## amorphous zirconium-selenium-sulfur (24 at.% Zr, 58 at.% Se and 18 at.% S)
ML-r2SCAN+rVV10 results
remark: a learned potential made the glass
density: 4.55 g/cc

## amorphous Sc50Mo32Ni11B7
ML-DFT-r2SCAN results
remark: a learned potential made the glass
density: 5.48 g/cc

## amorphous Ta-Nb-Bi-O (cation ratio Ta:Nb:Bi = 42:38:20)
ML-r2SCAN+rVV10 results
remark: a learned potential made the glass
density: 6.48 g/cc

## amorphous Ga-Ti-Zr-O (cation ratio Ga:Ti:Zr = 71:15:14)
ML-r2SCAN+rVV10 results
remark: a learned potential made the glass
density: 5.02 g/cc

## amorphous Hf64Y23Ti13 oxide
ML-r2SCAN+rVV10 results
remark: a learned potential made the glass
density: 7.89 g/cc

## amorphous silver-germanium-tellurium (20 at.% Ag, 54 at.% Ge and 26 at.% Te)
ML-r2SCAN+rVV10 results
remark: a learned potential made the glass
density: 6.22 g/cc

## amorphous Si-Mg-K-O (cation ratio Si:Mg:K = 58:39:3)
ML-r2SCAN+rVV10 results
remark: a learned potential made the glass
density: 2.60 g/cc

## amorphous Zr-Ta-O (cation ratio Zr:Ta = 66:34)
ML-r2SCAN+rVV10 results
remark: a learned potential made the glass
density: 6.48 g/cc

## amorphous (Ge0.88Si0.12)O2
ML-r2SCAN+rVV10 results
remark: a learned potential made the glass
density: 3.44 g/cc

## amorphous Sc-doped ZrO2 (6 cation % Sc)
ML-r2SCAN+rVV10 results
remark: a learned potential made the glass
density: 5.44 g/cc

## amorphous phosphorus-selenium (16 at.% P and 84 at.% Se)
ML-r2SCAN+rVV10 results
remark: a learned potential made the glass
density: 3.95 g/cc

## amorphous germanium-antimony-tellurium-selenium (44 at.% Ge, 12 at.% Sb, 15 at.% Te and 29 at.% Se)
ML-r2SCAN+rVV10 results
remark: a learned potential made the glass
density: 5.19 g/cc

## amorphous Si52Ti26Ge17Mo5 oxide
ML-r2SCAN+rVV10 results
remark: a learned potential made the glass
density: 2.88 g/cc

## amorphous gallium-nickel-silicon-boron (19 at.% Ga, 18 at.% Ni, 31 at.% Si and 32 at.% B)
ML-DFT-r2SCAN results
remark: a learned potential made the glass
density: 5.06 g/cc

## amorphous Al-Hf-Si-O (cation ratio Al:Hf:Si = 43:36:21)
ML-r2SCAN+rVV10 results
remark: a learned potential made the glass
density: 5.51 g/cc

## amorphous Al-Ti-Ca-Si-O (cation ratio Al:Ti:Ca:Si = 69:17:8:6)
ML-r2SCAN+rVV10 results
remark: a learned potential made the glass
density: 3.22 g/cc